Machine-learning estimates, not calculations

ML-r2SCAN+rVV10 gives V6C5(0001) grown on Bi4Se3(0001) a work of separation of 1.61 J/m2.